Machine-learning estimates for known or invented materials (not first-principles results):

1. Ba2GaBiBAu11 (space group P-3m1): ML-r2SCAN plasma frequency 3.91 eV